Surrogate-model predictions

diamond cubic Si, substitutional gold next to substitutional vanadium; ML-HSE; binding energy of the complex for (Au_Si-vanadium_Si)⁰ from Au_Si⁰ + vanadium_Si⁰ (> 0 is attractive) 1.39 eV
zinc-blende CdTe [F-43m], C on Cd's site next to La on Cd's site; estimated HSE; binding energy of the complex for (C_Cd-La_Cd)⁺ from C_Cd⁰ + La_Cd⁺ (> 0 is attractive) 0.48 eV
InGaZnO4 [P2/m], I on O's site next to interstitial H, an ordered alloy; ML-estimated HSE; binding energy of the complex for (I_O-H_i)²⁺ from I_O⁺ + H_i⁺ (> 0 is attractive) -0.18 eV
low quartz (SiO2), carbon–lithium defect pair (C_O–Li_Si); ML-predicted HSE; binding energy of the complex for (C_O-Li_Si)⁻ from C_O⁰ + Li_Si⁻ (> 0 is attractive) 4.97 eV
monoclinic HfO2, calcium–beryllium defect pair (Ca_Hf–Be_i); estimated HSE; binding energy of the complex for (Ca_Hf-Be_i)²⁺ from Ca_Hf⁰ + Be_i²⁺ (> 0 is attractive) 0.34 eV
zincblende GaAs, tellurium–carbon defect pair (Te_As–C_i); estimated HSE; binding energy of the complex for Fermi level at the conduction band minimum (> 0 is attractive) 0.64 eV
m-ZrO2, carbon–indium defect pair (C_O–In_Zr); ML-predicted HSE; binding energy of the complex for Fermi level at the host's own trapped hole's level (> 0 is attractive) 1.07 eV
cubic BAs [F-43m], Mg on B's site next to Si on As's site; ML-HSE; binding energy of the complex for (Mg_B-Si_As)⁻ from Mg_B⁻ + Si_As⁻ + h⁺ (> 0 is attractive) -0.12 eV